Surrogate-model predictions

monoclinic HfO2 (P21/c), Li on Hf's site next to Ta on Hf's site; ML-predicted HSE06 hybrid DFT; association energy for (Li_{Hf}-Ta_{Hf})′′ from Li_{Hf}′′′ + Ta_{Hf}^{•} (positive if bound): 0.94 eV
wurtzite aluminium nitride (P63mc), tin–zirconium complex (SnAl–ZrAl); estimated HSE06 hybrid DFT; association energy for (Sn_{Al}-Zr_{Al})′ from Sn_{Al}′ + Zr_{Al}^{×} (positive if bound): 1.15 eV
zinc-blende gallium monoarsenide, chlorine–tin complex (ClAs–SnGa); ML-predicted HSE06 hybrid DFT (remark: shallow levels aren't counted); ε(2+/+) − Ev: 0.31 eV
4H-SiC (P63mc), Sc on Si's site next to interstitial Fe; ML-predicted HSE06 hybrid DFT (remark: shallow levels aren't counted); ε(+/0) − Ev: 0.91 eV
Ga2O3 (C2/m), Nb migration by the vacancy mechanism, β-phase, on Ga's site, paired with a vacancy of Ga, charge -1; estimated r2SCAN meta-GGA; migration barrier: 2.64 eV
Si (Fd-3m), Sc migration by the vacancy mechanism, diamond-cubic, on Si's site, paired with a vacancy of Si, charge -2; ML-predicted HSE06 hybrid DFT; migration barrier: 2.19 eV
monoclinic zirconium(IV) oxide, vacancy-assisted diffusion of substitutional molybdenum on zirconium sites, q = -2; ML-r2SCAN meta-GGA; migration barrier: 3.07 eV
corundum aluminum(III) oxide, Co_{i} migration, q = 0; ML-estimated r2SCAN meta-GGA; migration barrier: 1.71 eV
HfZrO4 (Pc), Cu on Hf's site next to interstitial H, an ordered alloy; ML-HSE06 hybrid DFT; association energy for (Cu_{Hf}-H_{i})^{×} from Cu_{Hf}′ + H_{i}^{•} (positive if bound): 0.92 eV
α-gallium mononitride, sodium–oxygen complex (NaGa–ON); ML-HSE06 hybrid DFT (remark: shallow levels aren't counted); ε(0/-) − Ev: 0.69 eV
diamond-cubic germanium, nitrogen–oxygen complex (N_{i}–O_{i}); ML-estimated HSE06 hybrid DFT (remark: shallow levels aren't counted); ε(0/-) − Ev: 0.62 eV
diamond (carbon), phosphorus–hydrogen complex (P_{C}–H_{i}); surrogate HSE06 hybrid DFT (remark: shallow levels aren't counted); ε(+/0) − Ev: 2.22 eV
alpha-quartz silicon(IV) oxide, boron–strontium complex (BSi–SrSi); surrogate HSE06 hybrid DFT (remark: shallow levels aren't counted); ε(0/-) − Ev: 2.49 eV
hexagonal lanthanum sesquioxide, germanium–nickel complex (Ge_{La}–Ni_{i}); ML-estimated HSE06 hybrid DFT (remark: shallow levels aren't counted); ε(2+/+) − Ev: 2.58 eV
zinc-blende ZnTe, vacancy-assisted diffusion of substitutional arsenic on tellurium sites, q = +2; ML-r2SCAN meta-GGA; migration barrier: 1.42 eV
bixbyite diindium trioxide (Ia-3), zinc–vacancy complex (ZnIn–VIn); estimated HSE06 hybrid DFT; association energy for neutral defects (positive if bound): 1.29 eV
cubic BAs (F-43m), Re on B's site next to Si on As's site; ML-predicted HSE06 hybrid DFT; association energy for (Re_{B}-Si_{As})^{•} from Re_{B}^{••} + Si_{As}′ (positive if bound): 1.3 eV
Cu2O (Pn-3m), Ni on Cu's site next to Y on Cu's site; estimated HSE06 hybrid DFT (remark: shallow levels aren't counted); ε(+/0) − Ev: 1.63 eV
α-quartz germanium(IV) oxide (P3121), boron–titanium complex (BGe–TiGe); ML-predicted HSE06 hybrid DFT; association energy for (B_{Ge}-Ti_{Ge})′ from B_{Ge}′ + Ti_{Ge}^{×} (positive if bound): 0.08 eV